Machine-learning estimates, not calculations

According to ML-r2SCAN+rVV10, tetragonal PdS (100) with an orthorhombic AuSn$_4$ (110) overlayer (remark: this method failed a lab check: work of separation) has an interfacial work of separation of 1.7 J/m2.
According to ML-r2SCAN+rVV10, Pnma NiSi(001) on I41/a HfGeO4(001) (remark: this method failed a lab check: work of separation) has an interfacial work of separation of 1.3 J/m2.